# Machine-learning estimates for real and hypothetical materials (not calculations)

We ran ML-HSE06 on Ca2ScTlO in P4/mmm and found that its estimated band gap is 0.00 eV.

We ran ML-r2SCAN on W2Pt3Be2Ca6O20 in Pna2_1 and found that its hole mass is 5.4 m_e.